{"compound": "NiVF6", "space_group": "R-3", "system": "(10-11) surface", "method": "ML-r2SCAN+U", "filled surface states above valence top [eV]": 0.396}
{"compound": "Na₃CuAlSi₂O₈", "space_group": "P2₁2₁2", "system": "(001) surface", "method": "ML-DFT-r2SCAN", "filled surface states above valence top [eV]": 0.199}
{"compound": "Ga2B4O9", "space_group": "P-1", "system": "(100) surface", "method": "ML-DFT-r2SCAN", "filled surface states above valence top [eV]": 0.69}
{"compound": "Ba₄Mn₃As₂W₂O₁₆", "space_group": "P-1", "system": "(010) surface", "method": "ML-DFT-r2SCAN", "filled surface states above valence top [eV]": 0.247}
{"compound": "BiInO₃", "space_group": "P6₃cm", "system": "(11-20) surface", "method": "ML-DFT-r2SCAN", "filled surface states above valence top [eV]": 0.184}
{"compound": "SbAsTe₃", "space_group": "Pnma", "system": "(011) surface", "method": "ML-DFT-r2SCAN", "filled surface states above valence top [eV]": 0.116}
{"compound": "Ba4Mg6Te5S2O3", "space_group": "Cm", "system": "(111) surface", "method": "ML-DFT-r2SCAN", "filled surface states above valence top [eV]": 0.310}
{"compound": "Pt2H8Cl2CuN4", "space_group": "C2/c", "system": "(11-1) surface", "method": "ML-r2SCAN+rVV10", "filled surface states above valence top [eV]": 0.187}
{"compound": "NH₄BeTaO₄", "space_group": "Pna2₁", "system": "(110) surface", "method": "ML-DFT-r2SCAN", "filled surface states above valence top [eV]": 0.329}
{"compound": "ordered Ba₀.₂Ca₀.₈O", "space_group": "C2/m", "system": "(601) surface", "method": "ML-DFT-r2SCAN", "filled surface states above valence top [eV]": 0.146}
{"compound": "Ba₃(InO₃)P", "space_group": "P6₃/mmc", "system": "(0001) surface", "method": "ML-DFT-r2SCAN", "filled surface states above valence top [eV]": 0.434}
{"compound": "rock-salt NaH", "system": "(210) surface", "method": "ML-DFT-r2SCAN", "filled surface states above valence top [eV]": 0.183}